| formula | space group | case | method | remark | result |
|---|---|---|---|---|---|
| TiCu2Se4 (2L) | - | - | ML-r2SCAN+rVV10 | this method failed a lab check | separation work 0.367 J m-2 |
| amorphous tantalum silicon aluminum oxide (Si/(Ta+Si+Al) = 0.18, Al/(Ta+Si+Al) = 0.03) | - | - | ML-r2SCAN | a learned potential made the glass | εs 14.1 |
| Cu(111) deposited on PdCoO2(01−11) | - | - | ML-r2SCAN+rVV10 | this method failed a lab check | work of interfacial separation per unit area 2.23 J m-2 |
| BaLaNi2N2 | P-4m2 | - | ML-r2SCAN | - | ħω_p 3.50 eV |
| Ba3Sc2P4 | P2_13, no. 198 | (100) slab | ML-RPBE | - | DFT (RPBE) adsorption energy for N* 0.04 eV |
| KAg2As2 | I4/mmm | - | ML-r2SCAN | - | predicted Eg 0.00 eV |
| LiU3Ru2 | P4/mmm | - | ML-r2SCAN | - | ΔHf -0.12 eV per atom |
| Ni2CrTe3 | P21/m | - | ML-HSE06 | - | predicted Eg 0.00 eV |
| RbNbGa2O6 | Pmn2_1, no. 31 | - | ML-r2SCAN | - | low-frequency dielectric constant 12.9 |
| junction between InAlP (In content 56.25%) and Ge, coherently strained to (001)-oriented Si | - | - | ML-HSE06+SOC | this method failed a lab check | valence band offset Ev(In0.5625Al0.4375P) − Ev(Ge) -1.25 eV |
| Al2BN3 | P2_1, no. 4 | Al_i center, in the growth limit that most favours this defect | ML-r2SCAN with HSE06 band edges | further charges may be stable | formation energy (EF = Eg/2) 4.03 eV |
| KGaTe2 | P2/c | neutral Te vacancy, Te-rich | ML-r2SCAN | - | E_form 1.85 eV |
| 1L MoS2 covered by a-Si0.8Zn0.2O1.8 | - | - | ML-r2SCAN with hybrid band edges | a learned potential made the glass; this method failed a lab check | ΔEc (barrier for electrons) 2.32 eV |
| Eu3Al4In2Sn6 | P6mm | - | ML-r2SCAN | - | bulk modulus B 48.0 GPa |
| HfZrNi2Sn2 | Pm, no. 6 | - | ML-r2SCAN | - | ΔHf -0.71 eV per atom |
| Pm-3m RuAl(111)/Im-3m W(110) interface | - | - | ML-r2SCAN+rVV10 | this method failed a lab check | interface separation energy 5.60 J m-2 |
| LuBi3O6 | Pc | - | ML-r2SCAN | - | predicted Eg 2.57 eV |
| RuSi2O6 | C2/c, no. 15 | - | ML-HSE06 | - | predicted Eg 2.27 eV |
| HoOs2Ta2 | Fddd, no. 70 | (111) slab | an ML model of the study of adsorption in HSE06 (starting from r2SCAN+rVV10's structures) | - | HSE06 adsorption energy of CO -2.91 eV |
| Fd-3m NdPt2(110)/R3c ZnSnO3(11-20) interface | - | - | ML-r2SCAN+rVV10 with HSE06 band edges | this method failed a lab check; 4f levels left out | electron Schottky barrier -0.13 eV |
| Pm-3m NdHg(110) on F-43m InSb(110) | - | - | ML-r2SCAN+rVV10 with HSE06 band edges | this method failed a lab check; 4f levels left out | electron Schottky barrier -0.27 eV |
| Pt3Al2 | P6_3/mmc, no. 194 | Al and Pt on each other's sites, charge: 0 | ML-r2SCAN | - | formation energy of a close antisite pair 2.02 eV |
| Ag2Zn3SiAs4 | P1, no. 1 | - | ML-r2SCAN+rVV10 | - | ħω_p 0.98 eV |
| CuZn2AlSe4 | I-42m | Se vacancy | ML-DD-RSH-CAM | further charges may be stable | (0/−1) defect level above the top of the valence band 2.52 eV |